Surrogate-model predictions

estimated HSE06 run on MgO (Fm-3m), Zr on Mg's site next to interstitial H (remark: shallow levels aren't counted) finished: transition level above valence band (+1/0) = 5.47 eV
ML-predicted HSE06 run on monoclinic HfO2, I dopant on an O site paired with a N interstitial defect finished: binding energy (positive if they attract) (between neutral defects) = 3.28 eV
ML-HSE06 run on bixbyite Y2O3, S diffusing interstitially, charge state 0 finished: migration barrier = 1.35 eV
ML-estimated HSE06 run on InGaZnO4 (P2/m), B dopant on a Ga site paired with a Sr dopant on a Zn site, atomically ordered alloy finished: binding energy (positive if they attract) (between neutral defects) = 0.48 eV
ML-HSE06 run on β-Ga2O3 (C2/m), Ta dopant on a Ga site paired with interstitial Ga finished: binding energy (positive if they attract) (Ta_Ga(+2) + Ga_i(+3) → Ta_Ga–Ga_i(+5)) = -1.68 eV
estimated HSE06 run on hafnon (HfSiO4), Sn dopant on a Hf site paired with a Co interstitial defect (remark: shallow levels aren't counted) finished: transition level above valence band (+3/+2) = 0.94 eV
ML-predicted HSE06 run on alpha-Al2O3, B dopant on an Al site paired with a missing Al atom finished: binding energy (positive if they attract) (B_Al(0) + v_Al(-2) → B_Al–v_Al(-2)) = 0.95 eV
surrogate HSE06 run on anatase TiO2 (I41/amd), Mo dopant on a Ti site paired with a Ta dopant on a Ti site finished: binding energy (positive if they attract) (Mo_Ti(+1) + Ta_Ti(+1) → Mo_Ti–Ta_Ti(+2)) = -0.1 eV